Formula & Symmetry & Theory & Static dielectric constant κ \\
\hline
Al6 O18 Ra7 Sn1 & R-3 & ML-DFT (r2SCAN) & 14 \\
Cs1 K1 Mo3 O11 Ra1 & P-1 & ML-DFT (r2SCAN) & 8 \\
Bi2SiSe4 & P4/mcc & ML-DFT (r2SCAN) & 43 \\
InCr5S8 & C2/m & ML-r2SCAN and r2SCAN+rVV10 & 21 \\
PbBiGdO4 & P4122 & ML-DFT (r2SCAN) & 22 \\
BaSmNbAs2O10 & P1 & ML-DFT (r2SCAN) & 14 \\
ordered Hg0.5Mg0.5S & Pna2_1 & ML-r2SCAN and r2SCAN+rVV10 & 11 \\
BeSbAs & P41212 & ML-DFT (r2SCAN) & 14 \\
N7 Na1 P4 & Pnma & ML-DFT (r2SCAN) & 8 \\
Co1 Li1 Mg1 Mn2 O8 Zn1 & Cmc2_1 & ML-r2SCAN+U and HSE06 & 12 \\
ullmannite-type BiIrSe & - & ML-DFT (r2SCAN) & 28 \\
Br12 Ca7 Te1 & R-3 & ML-r2SCAN and r2SCAN+rVV10 & 6.1 \\
Ag1 Ce1 F6 Rb1 & P31c & ML-r2SCAN and r2SCAN+rVV10 & 9 \\
Bi1 O3 Pr1 & Fdd2 & ML-DFT (r2SCAN) & 20 \\
MgVF6 & P-1 & ML-r2SCAN+U and HSE06 & 6.1 \\
Hg1 Na4 P2 & P-6 & ML-r2SCAN and r2SCAN+rVV10 & 11 \\
Al2 Ga1 Te3 & C2/m & ML-r2SCAN and r2SCAN+rVV10 & 9 \\
Zn2OS & I-42d & ML-r2SCAN and r2SCAN+rVV10 & 10 \\
Na2SO3 (sodium sulfite) & P-3 & ML-DFT (r2SCAN) & 7 \\
Mn2 Mo3 O15 Pd1 Sr3 & P1 & ML-r2SCAN+U and HSE06 & 15 \\
Ca4 Cu2 H18 Ni3 O18 & P2_1/c & ML-r2SCAN+U and HSE06 & 8 \\
Sm2O2(CO3) (samarium oxycarbonate) & C2/c & ML-DFT (r2SCAN) & 13 \\
Ge2 H3 O3 V1 & P2_1/c & ML-r2SCAN+U+rVV10 and HSE06 & 8 \\
B3 C1 Ca4 Mo3 O15 & P6_3 & ML-r2SCAN+U and HSE06 & 11 \\
LaCeGd2I4O4 & P4mm & ML-DFT (r2SCAN) & 15 \\
B10 O17 Sr2 & P-1 & ML-DFT (r2SCAN) & 5.8 \\
Hg2SiS4 & I-42m & ML-DFT (r2SCAN) & 16 \\
Mg2 O1 Se3 Si1 & P2_1/m & ML-r2SCAN and r2SCAN+rVV10 & 10 \\
Ag2 Cd1 S2 Si1 Te2 & C2 & ML-r2SCANh & 10 \\
Cl1 Dy1 H2 O2 & P2_1/m & ML-r2SCANh & 9 \\
As4 S1 & Pmma & ML-r2SCAN+rVV10 & 11 \\
Cu2CdGeS4 (copper cadmium germanium sulfide) & Pmn2_1 & ML-DFT (r2SCAN) & 10 \\